Estimates, from a fitted model

For each compound: ML-estimated total thermal conductivity [W m⁻¹ K⁻¹]; ML-estimated energy of formation [eV/atom]; ML-estimated volume per atom V₀ [Å³ per atom]; ML-estimated highest optical mode frequency [THz]
Br₂Ho₆MoO₈Te₃ is 1.7, -2.9, 19.43, 20.7
CaOPrRu is 7.9, -1.6, 19.95, 13.4
Ag₆MnTe₄ is 0.30, -0.22, 24.1, 5.56
scandium bromide is 1.7, -2.0, 30.5, 8.47
Rb₀.₀₂Cs₀.₉₈Pb₂Br₅ is 0.32, -1.3, 33.9, 4.52
Zr₁.₀₆₄Mn₀.₀₅₆Ir₀.₉₈Sb₀.₉ is 7.3, -1.0, 20.3, 6.70
OSe₂Si is 2.9, -1.1, 23.5, 26.0
AsHfY is 11, -1.1, 21.9, 6.32
Cs0.97K0.03F is 0.76, -2.9, 27.1, 4.65
BiCdOS is 1.1, -0.9, 19.89, 13.9
Bi3TeBrO7 is 1.0, -1.2, 16.05, 21.6
CsRh₂S₂ is 5.7, -0.71, 22.4, 11.8
Mo₄Pd₃S₂Se₂₄Ta₆ is 4.0, -0.74, 21.0, 10.9
Mg₀.₉₂N₂O₀.₀₃SiSr₀.₀₈Yb₀.₀₂ is 11, -1.4, 11.03, 30.8
Ag₂Br₃Li is 0.34, -0.9, 24.5, 5.81
Cs₀.₉Rb₀.₁Cl is 0.66, -2.3, 36.1, 3.73